Estimates, from a fitted model

# ML-estimated ionization energy [electron volts]; ML-estimated electronic dielectric constant; ML-estimated energy gap [eV]; ML-estimated Debye θ [K]; ML-estimated thermal conductivity [W/(m K)]
Gd2Hf3N6 is 4.6, 8.1, 1.9, 420, 4.29
Sr2MgP2 is 3.8, 6.7, 1.9, 320, 2.09
MoBr4O is 7.1, 5.6, 1.6, 140, 1.06
Ba0.2Mn0.8Se is 5.5, 6.4, 2.0, 200, 1.33
BaNiSeF is 4.2, 5.7, 1.4, 250, 2.06
Sc2Se3S9 is 6.1, 6.0, 1.7, 210, 2.35
TiAs2H16O6Mn2 is 5.8, 3.28, 3.1, 320, 1.87
SnH5CCl3N2 is 6.8, 3.11, 3.4, 200, 1.09
Nd7O12 is 5.0, 4.30, 4.6, 360, 3.41
Ge3Al4 is 4.9, 23.3, 0.79, 380, 4.70
ZrS0.7Se1.3 is 6.4, 9.2, 1.3, 230, 5.7
Sr2DyGaGe2O9 is 6.9, 3.19, 4.8, 410, 1.67
Al0.24Ga0.76N is 6.6, 4.82, 3.9, 670, 34.8
Sn3Bi2Te6 is 5.1, 41.5, 0.22, 160, 0.62
Be2O is 5.7, 4.88, 3.4, 1100, 57
CuCSO is 6.2, 4.47, 2.9, 250, 2.21